Neural-network predictions for real and hypothetical materials (not simulated directly)

- gadolinium pyrosilicate (Gd2Si2O7) [No. 92]: ML-DFT-r2SCAN hole mass 9.0 m_e
- Ge2PdPt2 [No. 47]: ML-r2SCAN+rVV10 bulk modulus 180 GPa